Estimates, from a fitted model

Each compound, then its ML-estimated volume per atom [Å³ per atom]
Sr0.9La0.1FeO2.988 is 11.8
Lu2As2AuO is 18.6
PdGeSe3 is 24
Rb3Bi2Sb15O27 is 18.1
Ce3MnMg24Cu8 is 21
Hf6Si2B is 17.8
Rb2CuI2Cl2 (space group Cmce) is 34
FeSb2Pb5O11 is 14.7
RbBeHg3As6O18 is 14.6
AgAsCl6 is 26
Yb3Ir5 is 17.4
K2MgTe2 is 37
Nd2SbZn2AsO2 is 19.5
Rb3Sc3Zn3RhF21 is 14.2
HgH10Br4N2O is 14.4
H3YbF6 is 11.1
InSi5PH8Cl3 is 17.8
NaCdCl3 is 24
KLuO2 is 15.3
Zn2TiSi2O8 is 11.7
EuAsS3 is 23
Al3Se4 is 25
Cu0.96Zn0.04SeO3 is 12.6
Ag2Cr2S3Se is 18.7
HoNiHWO6 is 10.7
KN7P4 is 11.6
Ca3MgPtO6 is 12.1
Sn13Ru7 is 19.3
GdFe3Sr2O8 is 12.5
ScH11I2O6 (space group P-1) is 12.9
Nd1.9Bi0.1O3 is 16.0
EuGaAu is 23